Estimates, from a fitted model

For each compound: ML-estimated Debye temperature [K]; ML-estimated bulk modulus K [GPa]
Ga1.25Al0.75O3, 678 206
strontium nickel chromium oxide (Sr3NiCrO6), 406 123
TbGaCu intermetallic, 309 85
Ce3In15Co2 intermetallic, 214 69
HfNi2Ge, 297 168
Sn(WO4)2, 311 71
zinc manganese tungsten oxide (ZnMnWO6), 423 160
lanthanum manganese germanide (LaMnGe3), 269 79
HfPGe, 406 140
niobium rhenium telluride (Nb4Re2Te8), 173 49.6
NaGe2As2, 245 37.8
ZnH2S2, 271 22.2
Nd2Fe14.67Cr2.33 [R-3m], 341 116
calcium lithium tin sulfide (CaLi2SnS4), 300 38.8
Ba3Ta1.2Nb0.8ZnO9, 366 145
MgCd11 intermetallic [No. 141], 188 47.7
Te4Rh2O, 212 85
lithium sodium beryllium oxide (LiNaBeO2), 673 74
EuMgNi intermetallic, 222 40.7
Sr2BaTe0.89W0.11O6, 368 107
NdSr0.1Ba0.9CoO4, 384 122
Sr2Ca2Sb2O, 271 48.7
ZrTlCr4 intermetallic, 352 134
Tm0.81Sc0.19MnSi, 368 107